ML estimates for possibly hypothetical materials (not simulated directly):

crystal & symmetry & theory & total (electronic + ionic) dielectric constant \\
\hline
Y(OH)$_2$Br & P$\bar{1}$ & ML-r²SCAN & 9.4 \\
AsTeBr & R3m & ML-HSE06+D3 & 39.0 \\
TbCrO$_3$ & Pnma & ML-r2SCAN+U and HSE06 & 15.5 \\
ordered Ba$_{2.25}$Sr$_{0.75}$TaN$_3$O & Cc & ML-r²SCAN & 18.8 \\
RbPbBr3 & Cmcm & ML-HSEsol & 15.3 \\
K$_2$Li$_2$As$_2$O$_7$ & P2$_1$/m & ML-r2SCANh & 6.9 \\
BaV$_3$In$_5$Se$_{13}$S$_3$ & Cc & ML-r2SCAN and r2SCAN+rVV10 & 13.2 \\
In$_6$AgP$_7$N$_{18}$ & R3m & ML-r²SCAN & 14.2 \\
TiSnC4O12 & P1 & ML-r²SCAN & 9.1 \\
Ag2SO4 & I-42m & ML-r²SCAN & 8.8 \\
K$_2$Ba$_7$Si$_{27}$H$_{16}$Rh$_8$ & Pmc2$_1$ & ML-r²SCAN & 16.7 \\
HfP2O7 & P212121 & ML-r2SCAN and HSE06 & 7.1 \\
ordered Ba$_{0.25}$Sr$_{0.75}$ZrO$_3$ & Pm & ML-r²SCAN & 39.9 \\
KRhSeS & R3m & ML-r2SCAN and r2SCAN+rVV10 & 12.1 \\
ordered W$_{0.5}$Mo$_{0.5}$Te$_{0.5}$Se$_{1.5}$ & P$\bar{6}$m2 & ML-r²SCAN & 13.6 \\
ordered NbVCd$_{1.5}$Hg$_{0.5}$S$_6$ & Pc & ML-r2SCAN and r2SCAN+rVV10 & 16.6 \\